Learned estimates of DFT results for materials that may not exist:

ML-r²SCAN run on Sn3NiAl2Ga3 [P-62m] finished: reflectance at 550 nm = 78.8 %
ML-r²SCAN run on GeIn3 [Pm-3m] finished: reflectance at 550 nm = 87.6 %
ML-r²SCAN run on Sn5ZnO [P4/mmm] finished: reflectance at 550 nm = 73.2 %
ML-r²SCAN run on Zn2AuY6 [R-3c] finished: reflectance at 550 nm = 53.6 %
ML-r²SCAN run on AuRh56Bi22Nb [C2/m] finished: reflectance at 550 nm = 62.2 %
ML-r²SCAN run on W3Sc2Ge3 [Amm2] finished: reflectance at 550 nm = 50.6 %
ML-r2SCAN+rVV10 run on V3Sc11Te15S6 [Pmc21] finished: reflectance at 550 nm = 35.2 %
ML-r²SCAN run on Fe3In6SrSi2C4 [P-4m2] finished: reflectance at 550 nm = 48.8 %